Estimates, from a fitted model

For each compound: ML-estimated elastic stiffness constant C33 [GPa]; ML-estimated incompressibility [GPa]
Sc0.9947Ti0.0203O2 (No. 164), 282 190
Sr2MgO2Cl2, 106 67
Mn1.21Sn2.79, 112 60
La1.95Sr0.05CuO4 (No. 139), 253 140
BaCrO2, 149 90
CuPd2, 205 170
Sc0.99Gd0.01, 103 56
AlSbPbCO7, 134 90
B1.99HoNNi2Te0.01, 313 200
Ga0.92Cr0.08AsO4, 94 41
Mg0.029Ti0.029Al0.942N0.9As0.1, 289 170
MnCCl5, 25.2 13
NbAs0.6N0.4 (No. 109), 323 220
Zr2Fe3Te6As3O28, 143 62
Tm2FeGe2N4, 253 140
Bi4C3, 59 38
Ga2Ag4CO7, 152 90
Ce5NiSn4, 103 59
Si2SbMo5, 363 220
SiB2Pd5, 246 190
TaInTe4, 71 28
In0.99Pb0.01, 47.5 40